A fitted model's guesses for materials that may not exist (not calculations):

Mg₄Al₃AgTe₈Se (space group C2/c, #15) / ML-r²SCAN+rVV10 / hole effective mass m_h*: 1.36 m₀
Mn(OH)Br (space group P6₃mc, #186) / ML-r²SCAN+rVV10 / hole effective mass m_h*: 5.0 m₀
CsKWS4 (space group P21/m) / ML-r²SCAN+rVV10 / hole effective mass m_h*: 1.59 m₀
SrLa₂SnO₆ (space group R3̄, #148) / ML-r2SCAN meta-GGA / hole effective mass m_h*: 1.89 m₀
TlCoGaF6 (space group C2) / ML-r²SCAN+U / hole effective mass m_h*: 17.6 m₀
Co₂O(PO₄) (space group Pnnm, #58) / ML-r2SCAN meta-GGA / hole effective mass m_h*: 2.63 m₀
Ga₂GeSe₆ (space group R3̄, #148) / ML-r²SCAN+rVV10 / hole effective mass m_h*: 1.23 m₀
Mn(SCN)2·4H2O (space group P21/c) / ML-r²SCAN+rVV10 / hole effective mass m_h*: 15.2 m₀
K₂InNpBr₆ (space group P2₁/c, #14) / ML-r²SCAN+U+rVV10 / hole effective mass m_h*: 5.7 m₀
BiMgRuO₆ (space group R3̄c, #167) / ML-r2SCAN meta-GGA / hole effective mass m_h*: 3.8 m₀
NaEuP₂O₇ (space group P2₁/c, #14) / ML-r2SCAN meta-GGA / hole effective mass m_h*: 13.3 m₀
AlOBr (space group Pmmn, #59) / ML-r²SCAN+U+rVV10 / hole effective mass m_h*: 1.32 m₀
K₂NaGaO₃ (space group C2/m, #12) / ML-r2SCAN meta-GGA / hole effective mass m_h*: 9.3 m₀
Cr2Fe3NiSb2O12 (space group C2/m) / ML-r²SCAN+U / hole effective mass m_h*: 11.1 m₀
LiFeTeO₆ (space group P3̄1c, #163) / ML-r²SCAN+U / hole effective mass m_h*: 4.4 m₀
Mg₄TiGe₃O₁₂ (space group R3̄, #148) / ML-r2SCAN meta-GGA / hole effective mass m_h*: 4.9 m₀
GeBN₂Cl (space group P2₁, #4) / ML-r²SCAN+rVV10 / hole effective mass m_h*: 2.62 m₀
V9H13ClIO2P (space group P-1) / ML-r²SCAN+rVV10 / hole effective mass m_h*: 13.4 m₀
FrNa₂BSe₃ (space group Pmc2₁, #26) / ML-r²SCAN+rVV10 / hole effective mass m_h*: 1.67 m₀
La₃SbSe₆ (space group Cmc2₁, #36) / ML-r²SCAN+rVV10 / hole effective mass m_h*: 1.76 m₀
ZnMnSnF6 (space group P4/mbm) / ML-r²SCAN+U / hole effective mass m_h*: 3.4 m₀
HoCr₃Mo₂BrO₁₆ (space group C2/m, #12) / ML-r²SCAN+U / hole effective mass m_h*: 10.2 m₀
CsLiTiO₃ (space group Cmcm, #63) / ML-r2SCAN meta-GGA / hole effective mass m_h*: 2.56 m₀
C12H10Cu3I3N6 (space group P-1) / ML-r²SCAN+rVV10 / hole effective mass m_h*: 5.9 m₀
ordered Cs₀.₂₅Li₀.₇₅Cl (space group Cmcm, #63) / ML-r2SCAN meta-GGA / hole effective mass m_h*: 2.62 m₀
LiTlUS₃ (space group Cmcm, #63) / ML-r²SCAN+rVV10 / hole effective mass m_h*: 6.4 m₀
Cs4K2Se3I6Cl12 (space group P-1) / ML-r²SCAN+rVV10 / hole effective mass m_h*: 2.37 m₀
C₁₃H₇FN₂O₂ (space group P1̄, #2) / ML-r²SCAN+rVV10 / hole effective mass m_h*: 6.7 m₀
NaAs (space group P212121) / ML-r²SCAN+rVV10 / hole effective mass m_h*: 0.82 m₀
Al(SH)S (space group R3m, #160) / ML-r²SCAN+rVV10 / hole effective mass m_h*: 0.95 m₀
Hf(H₂PO₄)(PO₄)·2H₂O (space group P2₁, #4) / ML-r²SCAN+rVV10 / hole effective mass m_h*: 8.0 m₀
C₁₀H₁₆Ge₂S₂ (space group C2/c, #15) / ML-r²SCAN+rVV10 / hole effective mass m_h*: 4.0 m₀